Output of a DFT surrogate (not first-principles results).

According to ML-r2SCAN meta-GGA, Cu3Ni3Ag2CN [P4mm, no. 99] has an estimated band gap of 0.00 eV.
At the ML-r2SCAN meta-GGA level, a neutral missing Sb atom in RhSbAs [P21/c, no. 14] (at the Sb-rich extreme) shows a formation energy of 3.48 eV.